Surrogate-model predictions (not simulated directly).

ML-r2SCAN+rVV10 predicts that trigonal SrMg₂Bi₂(0001) deposited on monoclinic Y₂Si₂O₇(110) has an interface dipole of 0.7 eV.